Estimates for ideal, clean interfaces

1. Fm-3m Fe3Al(100) on Pm-3m VTc(100): surrogate r2SCAN+rVV10 work of separation 5.18 J/m²
2. tetragonal CoPt (001)/γ′-Cu3Al (001) interface: surrogate r2SCAN+rVV10 work of separation 3.97 J/m²
3. cubic SrTl (111)/tetragonal BiOI (001) interface: surrogate r2SCAN+rVV10 (remark: this method failed a lab check: work of separation) work of separation 0.73 J/m²
4. Fddd TiGe2(010) on R-3m BaNiF6(11-20): surrogate r2SCAN+rVV10 (remark: this method failed a lab check: work of separation) work of separation 2.37 J/m²